Estimated by a model fitted to DFT

BAs [F-43m], Ti(i) diffusion, zinc-blende, +4 charge state; surrogate DFT-r2SCAN; migration barrier: 2.66 eV
AlN, La-on-Al substitution neighboring an Al vacancy; estimated DFT-HSE06 (remark: shallow levels aren't counted); donor level (0/1+) above Ev: 1.15 eV
β-SiC, Ag-on-Si substitution neighboring a vanadium interstitial defect; surrogate DFT-HSE06 (remark: shallow levels aren't counted); double donor level (1+/2+) above Ev: 0.23 eV
rutile SnO2 [P42/mnm], Sb on Sn's site next to interstitial vanadium (V, which isn't a vacancy); ML-predicted DFT-HSE06; pairing energy for Sb(Sn)^1+ + vanadium(i)^0 + e⁻ -> (Sb(Sn)-vanadium(i))^0 (isolated defects minus complex): 0.17 eV
α-Al2O3 [R-3c], Hf on Al's site next to In on Al's site; ML-estimated DFT-HSE06; pairing energy for EF at the CBM (isolated defects minus complex): 0.92 eV
Ga2O3 [C2/m], Re(i) diffusion, β-phase, +1 charge state; estimated DFT-r2SCAN; migration barrier: 1.45 eV
GaN, Be-on-Ga substitution neighboring a Br-on-N substitution; surrogate DFT-HSE06; pairing energy for neutral pair from neutral constituents (isolated defects minus complex): 4.26 eV
2H-WSe2 [P63/mmc], Nb on W's site next to interstitial O; surrogate DFT-HSE06; pairing energy for Nb(W)^1- + O(i)^0 -> (Nb(W)-O(i))^1- (isolated defects minus complex): 0.17 eV
rutile (TiO2), La-on-Ti substitution neighboring a vanadium interstitial defect; estimated DFT-HSE06 (remark: shallow levels aren't counted); triple donor level (2+/3+) above Ev: 0.38 eV
ZnSe, In-on-Zn substitution neighboring a Sn-on-Zn substitution; ML-estimated DFT-HSE06 (remark: shallow levels aren't counted); transition level (1+/3+) above Ev: 1.22 eV
β-Si3N4 [P63/m], Mg-on-Si substitution neighboring a Li interstitial defect; ML-estimated DFT-HSE06 (remark: shallow levels aren't counted); transition level (3-/1-) above Ev: 5.76 eV
monoclinic HfO2, N-on-O substitution neighboring a Sc-on-Hf substitution; estimated DFT-HSE06; pairing energy for N(O)^2+ + Sc(Hf)^1- -> (N(O)-Sc(Hf))^1+ (isolated defects minus complex): 0.81 eV
AlAs, As-on-Al antisite neighboring a Mn-on-Al substitution; estimated DFT-HSE06; pairing energy for EF at the CBM (isolated defects minus complex): 0.23 eV
2H-MoS2 [P63/mmc], Cl on S's site next to I on S's site; ML-estimated DFT-HSE06; pairing energy for Cl(S)^0 + I(S)^1+ -> (Cl(S)-I(S))^1+ (isolated defects minus complex): 0.01 eV
h-BN, B-on-N antisite neighboring a F interstitial defect; ML-estimated DFT-HSE06; pairing energy for B(N)^2- + F(i)^1- -> (B(N)-F(i))^3- (isolated defects minus complex): -0.66 eV
SrTiO3 [I4/mcm], N(i) diffusion, tetragonal, -3 charge state; ML-DFT-r2SCAN; migration barrier: 1.6 eV
cubic Sc2O3, Sc vacancy neighboring a vanadium interstitial defect; ML-DFT-HSE06; pairing energy for V(Sc)^1- + vanadium(i)^3+ -> (V(Sc)-vanadium(i))^2+ (isolated defects minus complex): 3.5 eV
Cu2O [Pn-3m], Pt(i) diffusion, cuprite, neutral; ML-predicted DFT-r2SCAN; migration barrier: 0.83 eV
InP, O-on-P substitution neighboring an In vacancy; estimated DFT-HSE06; pairing energy for O(P)^1+ + V(In)^1- -> (O(P)-V(In))^0 (isolated defects minus complex): 1.54 eV
Ge, Ga substitutional neighboring a N interstitial defect; surrogate DFT-HSE06; pairing energy for Ga(Ge)^1- + N(i)^1+ -> (Ga(Ge)-N(i))^0 (isolated defects minus complex): 0.75 eV
zincblende Si0.5Ge0.5, B-on-Ge substitution neighboring a Na interstitial defect, an ordered alloy; ML-DFT-HSE06; pairing energy for B(Ge)^1- + Na(i)^1+ -> (B(Ge)-Na(i))^0 (isolated defects minus complex): 0.29 eV
monoclinic ZrO2 [P21/c], Fe on Zr's site next to N on O's site; ML-DFT-HSE06 (remark: shallow levels aren't counted); triple acceptor level (3-/2-) above Ev: 3.75 eV
C-type Y2O3, W-on-Y substitution neighboring an O vacancy; ML-estimated DFT-HSE06; pairing energy for W(Y)^3+ + V(O)^2+ -> (W(Y)-V(O))^5+ (isolated defects minus complex): -1.31 eV
MgO, B-on-Mg substitution neighboring an In-on-Mg substitution; ML-estimated DFT-HSE06; pairing energy for B(Mg)^1+ + In(Mg)^1+ -> (B(Mg)-In(Mg))^2+ (isolated defects minus complex): -0.06 eV
α-quartz SiO2, C-on-Si substitution neighboring a Sc-on-Si substitution; ML-DFT-HSE06 (remark: shallow levels aren't counted); acceptor level (1-/0) above Ev: 2.13 eV
GaSb [F-43m], vanadium migration by the interstitial mechanism, zinc-blende, charge 0; surrogate DFT-HSE06; migration barrier: 0.94 eV
cubic diamond (C), Sn substitutional neighboring a F interstitial defect; surrogate DFT-HSE06; pairing energy for Sn(C)^0 + F(i)^1- + h⁺ -> (Sn(C)-F(i))^0 (isolated defects minus complex): 1.04 eV
YOF [R-3m], Ti(i) diffusion, rhombohedral, +1 charge state; ML-estimated DFT-r2SCAN; migration barrier: 1.45 eV
ordered Hf0.5Zr0.5O2 [Pc], Ag-on-Zr substitution neighboring a Cd-on-Zr substitution, an ordered alloy; estimated DFT-HSE06; pairing energy for EF at midgap (isolated defects minus complex): -0.66 eV
InGaZnO4 [P2/m], Y-on-Zn substitution neighboring a Zn vacancy, an ordered alloy; ML-estimated DFT-HSE06; pairing energy for neutral pair from neutral constituents (isolated defects minus complex): 2.57 eV
HfSiO4 [I41/amd], Se migration by the interstitial mechanism, zircon-type, charge 0; surrogate DFT-r2SCAN; migration barrier: 0.36 eV
Si, Se substitutional neighboring a H interstitial defect; ML-predicted DFT-HSE06 (remark: shallow levels aren't counted); donor level (0/1+) below Ec: 0.1 eV